1. C2/c Ta2O5(110)/Fm-3m ScN(100) heterostructure: ML-r2SCAN+rVV10 with HSE06 band edges valence band discontinuity ΔEv (positive if higher in Ta2O5) -2.52 eV